Machine-learning estimates, not calculations

formula, symmetry, case, theory, remark, result
MgO, -, P_O-Cr_i pair, surrogate HSE06, -, "binding energy Eb (isolated defects minus complex) for p-type limit, EF = Ev -2.75 eV"
α-Al2O3, "R-3c, No. 167", Si_O-Cu_i pair, estimated HSE06, -, binding energy Eb (isolated defects minus complex) for (Si_O-Cu_i)^••• formed from Si_O^•• + Cu_i^• 0.56 eV
InGaZnO4, P2/m, "Zr on Zn's site next to a vacancy of O, an ordered alloy", ML-predicted HSE06, -, binding energy Eb (isolated defects minus complex) for neutral defects -0.16 eV
bulk 2H-MoS2, -, "Al interstitial migration, q = +3", ML-r2SCAN, -, migration barrier 1.17 eV
tetragonal rutile SnO2, -, Mg_Sn-N_O pair, estimated HSE06, shallow levels aren't counted, (3+/2+) charge transition level above the VBM 1.23 eV
zinc-blende AlAs, F-43m, La on Al's site next to P on As's site, ML-estimated HSE06, -, binding energy Eb (isolated defects minus complex) for neutral defects 0.21 eV
Si, -, Ca_Si-O_i pair, ML-estimated HSE06, -, "binding energy Eb (isolated defects minus complex) for p-type limit, EF = Ev 1.09 eV"
HfZrO4, "Pc, No. 7", "In_Zr-O_i pair, ordered arrangement of the alloy atoms", ML-estimated HSE06, -, binding energy Eb (isolated defects minus complex) for (In_Zr-O_i)^•• formed from In_Zr^× + O_i^•• 0.64 eV